{"formula": "(103) tetragonal Sr2MgTi3O9 surface", "sg": "P4/mmm, tetragonal", "xc": "ML-r²SCAN", "surface energy [J/m²]": 1.20}
{"formula": "Sr(111)/Hf-terminated orthorhombic perovskite-type SrHfO3(101) stack", "xc": "ML-r2SCAN+rVV10 with HSE06 band edges", "electron barrier [eV]": 0.85}